Output of a DFT surrogate for possibly hypothetical materials (not simulated directly).

When Au3Sc2Ca (space group P4/mmm, #123) is calculated with ML-r2SCAN meta-GGA, the interband contribution to ε2 at 0.75 eV is 37.1.

When Ni4InPa4O (space group Cm, #8) is calculated with ML-r2SCAN meta-GGA, the interband contribution to ε2 at 0.75 eV is 52.

We ran ML-r2SCAN meta-GGA on Ti3B2P (space group P63/mmc) and found that its interband contribution to ε2 at 0.75 eV is 23.8.

When AuZn3 (space group R-3, #148) is calculated with ML-r2SCAN meta-GGA, the interband contribution to ε2 at 0.75 eV is 44.5.

We ran ML-r²SCAN+rVV10 on Bi3Pt (space group I4/mmm, #139) and found that its interband contribution to ε2 at 0.75 eV is 58.

We ran ML-r2SCAN meta-GGA on AgPtCe (space group Pnma, #62) and found that its interband contribution to ε2 at 0.75 eV is 44.9.

We ran ML-r2SCAN meta-GGA on CuGa6Cr3S4 (space group Fd-3m, #227) and found that its interband contribution to ε2 at 0.75 eV is 18.1.

When AuSnAl2Ti6 (space group I4/m, #87) is calculated with ML-r2SCAN meta-GGA, the interband contribution to ε2 at 0.75 eV is 45.7.

We ran ML-r2SCAN meta-GGA on CaSn11Zn (space group C2/m) and found that its interband contribution to ε2 at 0.75 eV is 98.

We ran ML-r2SCAN meta-GGA on CuY2Se (space group Cmcm, #63) and found that its interband contribution to ε2 at 0.75 eV is 40.9.

When Cu2PtSc6 (space group Immm, #71) is calculated with ML-r2SCAN meta-GGA, the interband contribution to ε2 at 0.75 eV is 42.9.

When PdCoFeZn4La2 (space group F-43m, #216) is calculated with ML-r2SCAN meta-GGA, the interband contribution to ε2 at 0.75 eV is 50.9.

When W2Co6ZnAl3 (space group Pm, #6) is calculated with ML-r2SCAN meta-GGA, the interband contribution to ε2 at 0.75 eV is 29.4.

When CrIn5N5 (space group C2/m, #12) is calculated with ML-r²SCAN+rVV10, the interband contribution to ε2 at 0.75 eV is 8.1.

When GaV4MgC2 (space group Amm2, #38) is calculated with ML-r2SCAN meta-GGA, the interband contribution to ε2 at 0.75 eV is 39.4.

When Ir3VTa2 (space group R-3m, #166) is calculated with ML-r2SCAN meta-GGA, the interband contribution to ε2 at 0.75 eV is 56.

We ran ML-r2SCAN meta-GGA on In2CuY2 (space group P4/mbm, #127) and found that its interband contribution to ε2 at 0.75 eV is 35.0.

We ran ML-r2SCAN meta-GGA on In3Pd2Ba (space group Fmmm, #69) and found that its interband contribution to ε2 at 0.75 eV is 46.8.

When GaAu4Y5 (space group P4/mmm, #123) is calculated with ML-r2SCAN meta-GGA, the interband contribution to ε2 at 0.75 eV is 47.9.

When La2RhIn3 (space group P63/mmc) is calculated with ML-r2SCAN meta-GGA, the interband contribution to ε2 at 0.75 eV is 37.2.

We ran ML-r2SCAN meta-GGA on Zn5Te3As2Au10 (space group P2_1/m, #11) and found that its interband contribution to ε2 at 0.75 eV is 37.1.

When Ba4Ca8Zn6Ag3Au3 (space group P21/m) is calculated with ML-r2SCAN meta-GGA, the interband contribution to ε2 at 0.75 eV is 50.8.

We ran ML-r2SCAN meta-GGA on ScHfC (space group Pmmn, #59) and found that its interband contribution to ε2 at 0.75 eV is 24.0.

When Ni2AuCr (space group I-4m2, #119) is calculated with ML-r2SCAN meta-GGA, the interband contribution to ε2 at 0.75 eV is 56.

When La6Zn4Pd (space group I-42m) is calculated with ML-r2SCAN meta-GGA, the interband contribution to ε2 at 0.75 eV is 62.

When InSi8Pd32Au3 (space group C2/m, #12) is calculated with ML-r2SCAN meta-GGA, the interband contribution to ε2 at 0.75 eV is 55.

When Ta8As3Se (space group P4mm, #99) is calculated with ML-r²SCAN+rVV10, the interband contribution to ε2 at 0.75 eV is 47.1.

We ran ML-r2SCAN meta-GGA on AgCo2Zn8 (space group Immm) and found that its interband contribution to ε2 at 0.75 eV is 49.3.

We ran ML-r2SCAN meta-GGA on Al3CuRu2 (space group Cmmm, #65) and found that its interband contribution to ε2 at 0.75 eV is 22.9.

We ran ML-r2SCAN meta-GGA on Ba2MgGeP (space group P4/mmm) and found that its interband contribution to ε2 at 0.75 eV is 4.86.

We ran ML-r2SCAN meta-GGA on Hf2CTe (space group Ccc2, #37) and found that its interband contribution to ε2 at 0.75 eV is 33.9.

When V2ScC2 (space group R-3m, #166) is calculated with ML-r2SCAN meta-GGA, the interband contribution to ε2 at 0.75 eV is 34.4.